Note: every value here is a machine-learned estimate of the named method's result; none was calculated or measured. Some random noise has been added.

At the surrogate r2SCAN level, the energy of segregation (dopant at the optimal interface site minus dopant in the semiconductor) for Zr2Cu on Si(001) with the Cr_i defect at the interface (remark: an idealized interface) is about -2.1 eV.
The surrogate r2SCAN data give the interface segregation energy (referenced to the dopant inside the semiconductor, negative if the best interface site attracts it) for an interstitial H atom at the buried interface of Mo3Si-covered Ge(111) (remark: an idealized interface) as -1.3 eV.
The surrogate r2SCAN functional places the interface segregation energy (referenced to the dopant inside the semiconductor, negative if the best interface site attracts it) for the As-on-Ge substitution at an interface site in the W2B/Ge(110) stack (remark: an idealized interface) at -1.3 eV.
Result for substitutional Sb on the Si site sitting between the Sc film and the SiGe(110) surface (remark: an idealized interface), surrogate r2SCAN level, interface segregation energy (referenced to the dopant inside the semiconductor, negative if the best interface site attracts it): -1.46 eV.
In the case of the Al-on-Si substitution where amorphous Ta0.7La0.3O2.2 meets Si(001) (remark: an idealized interface; a learned potential made the glass), the best-site segregation energy from surrogate r2SCAN is -1.19 eV.
The value we adopt for the surrogate r2SCAN interfacial dopant segregation energy of one B atom in place of a host Ge atom placed at the TaGe2 (CrSi2 type)-on-Ge(111) interface (remark: an idealized interface) is about -0.7 eV.
Applied to P substituting for Si at the interface between amorphous Y0.6B0.4O1.5 and Si(001) (remark: an idealized interface; a learned potential made the glass), surrogate r2SCAN gives the interfacial segregation energy as about -0.78 eV.
[surrogate r2SCAN] The segregation energy (energy change on moving the dopant from inside the semiconductor to its most stable interface site) for an extra Cr atom between lattice sites at the boundary between Si(111) and a film of TiC (remark: an idealized interface) is -2.43 eV.
According to surrogate r2SCAN, the interfacial dopant segregation energy for a substitutional Zn atom in the interfacial region of amorphous Sc2O3/Si3Ge(001) (remark: an idealized interface; a learned potential made the glass) equals -0.8 eV.
Going by surrogate r2SCAN, the segregation energy for substitutional Ge at the junction of LaB6 and Si(111) (remark: an idealized interface) should be 0.1 eV.
